Estimated by a model fitted to DFT

compound & case & theory & remark & result \\
\hline
bixbyite Y2O3 & Co interstitial directly beside the O_i defect & ML-estimated HSE06 & shallow levels aren't counted & charge transition level (-2/-3) below the conduction band minimum 0.02 eV \\
β-Ga2O3 & Hf_Ga substitution next to interstitial Cr & ML-estimated HSE06 & shallow levels aren't counted & +4/+3 transition level relative to the CBM (downward) 3.18 eV \\